Rough figures, taken from calculations and perturbed at random

approximate HSE06 run on 4H-SiC, N_i-N_i pair (remark: the host may rearrange around N_i–N_i(+2); N_i can rearrange into a lower defect) finished: association energy for N_i(+1) + N_i(+1) → N_i–N_i(+2) = 3.78 eV